C11H10O5 in P21 was studied in ML-r2SCAN+rVV10, where its hole mass equals 9.1 m_e.

Within ML-r2SCAN+rVV10, C3H8NNaO6S in P21/c is found to have a hole mass of 14.8 m_e.

Li5Mo3O12 in P-1 was studied in ML-DFT-r2SCAN, where its hole mass equals 16.7 m_e.

Within ML-DFT-r2SCAN, LaY3Bi8Ta4O28 in P2/m is found to have a hole mass of 2.41 m_e.

Si3Se2S4 in Pnn2 was studied in ML-r2SCAN+rVV10, where its hole mass equals 1.79 m_e.

Within ML-r2SCAN+rVV10, BiYSe3 in R3m is found to have a hole mass of 0.67 m_e.

Within ML-r2SCAN+U, NaFeF4 in Cmcm is found to have a hole mass of 4.5 m_e.

Within ML-r2SCAN+U, Ba3SrU2O9 in C2 is found to have a hole mass of 36 m_e.

Within ML-DFT-r2SCAN, NaAgSiS3 in Cc is found to have a hole mass of 1.65 m_e.

Within ML-r2SCAN+U, Bi2Mg8O11 in Aem2 is found to have a hole mass of 0.88 m_e.

Within an ML model of a calculation of effective masses (r2SCAN on HSE06's structure, without spin-orbit coupling), GaTiV3Se8 in P-1 is found to have a direction-averaged hole mass of 2.10 m_e.

CaTiO3 in P63/mcm was studied in ML-DFT-r2SCAN, where its hole mass equals 1.63 m_e.

Dy3(InO3)2F3 in C2/c was studied in ML-DFT-r2SCAN, where its hole mass equals 2.79 m_e.

Na2OsF6 in P-31m was studied in ML-DFT-r2SCAN, where its hole mass equals 23.2 m_e.

RaScF5 in Cmcm was studied in ML-DFT-r2SCAN, where its hole mass equals 6.7 m_e.

Within ML-r2SCAN+rVV10, C12H14As2O2 in P-1 is found to have a hole mass of 5.1 m_e.

Within ML-r2SCAN+rVV10, PdO2 in P-3m1 is found to have a hole mass of 2.87 m_e.

BiPtF7 in P21/c was studied in ML-DFT-r2SCAN, where its hole mass equals 4.5 m_e.

Within ML-HSE06 with spin-orbit coupling where it matters, averaged at 300 K, over all directions, Ag4SnGe3As4H12I8Br4 in P1 is found to have an avg. mh* at the HSE06 level of 0.44 m_e.

Cu2ScLuO4 in P-3m1 was studied in ML-DFT-r2SCAN, where its hole mass equals 3.4 m_e.

Within ML-DFT-r2SCAN, Na4GeO3 in Cc is found to have a hole mass of 3.04 m_e.

Within ML-DFT-r2SCAN, Ga3TaO7 in C2221 is found to have a hole mass of 2.60 m_e.

MnP3O9 in P-1 was studied in ML-r2SCAN+U, where its hole mass equals 12.3 m_e.

Within ML-r2SCAN+rVV10, Ga4SnSb2Se in I-4 is found to have a hole mass of 0.34 m_e.